Estimated by a model fitted to DFT

In0.5Ga0.5As, with In and Ga in alternate (001) planes (the real alloy is mostly random), complex of a La atom occupying an In site and a Be interstitial by ML-HSE06 → binding energy of the +2 complex 0.18 eV
wurtzite ZnO, vacancy left by a missing Zn atom and C substituting for O side by side by ML-predicted HSE06 → energy gain upon C_O(+4) + v_Zn(+1) → C_O–v_Zn(+5) 6.03 eV
quartz (SiO2) [P3221], Sb_Si-F_i pair by ML-estimated HSE06 → fixed-charge binding energy (q = 0) 2.09 eV
hexagonal GaN, As on Ga's site next to interstitial Cu by ML-predicted HSE06 → binding energy (positive if they attract) (Fermi level at the conduction band's bottom) 1.02 eV
β-Ga2O3, Ti_Ga-K_i pair by ML-estimated HSE06 → binding energy of the neutral pair 0.07 eV
hafnon (HfSiO$_4$), pair made of an interstitial vanadium atom and an interstitial fluorine atom by surrogate HSE06 → binding energy (positive if they attract) (F_i(-1) + vanadium_i(+2) → F_i–vanadium_i(+1)) 1.31 eV
monoclinic ZrO2 [P2_1/c], germanium replacing zirconium neighboring a vanadium interstitial by ML-predicted HSE06 → binding energy (positive if they attract) (Ge_Zr(-1) + vanadium_i(+1) → Ge_Zr–vanadium_i(0)) 1.58 eV
4H-SiC, F on the C site paired with Pd replacing a C atom by ML-estimated HSE06 → association energy for F_C(+1) + Pd_C(0) → F_C–Pd_C(+1) 1.66 eV
m-HfO2, one Be atom in place of a host Hf atom and the B-on-Hf substitution on neighbouring sites by estimated HSE06 → pair binding energy at total charge +1 1.53 eV
bixbyite In2O3, Sr_In-O_i complex by surrogate HSE06 → charge-neutral pair binding energy 1.43 eV
zinc-blende ZnSe [F-43m], Ge_Zn-Ni_i pair by ML-estimated HSE06 → binding energy (attraction positive) for Ge_Zn(+2) + Ni_i(0) → Ge_Zn–Ni_i(+2) 0.16 eV
diamond, first-neighbour pair formed by a single Mg atom replacing C and an extra Mn atom between lattice sites by estimated HSE06 → defect-pair binding energy for Mg_C(-2) + Mn_i(+1) → Mg_C–Mn_i(-1) 4.02 eV